Machine-learning estimates, not calculations

Within ML-predicted HSE06, substitutional Zn on the Si site neighboring substitutional Ag on the Si site (Zn_{Si}–Ag_{Si}) in low quartz (SiO2) (remark: shallow levels aren't counted) is found to have an acceptor level (0/−) above Ev of 1.96 eV.
Ag on Zr's site next to interstitial Cr in HfZrO4 in Pc (an ordered alloy) was studied in ML-estimated HSE06 (remark: shallow levels aren't counted), where its donor level (+/0) above Ev equals 1.85 eV.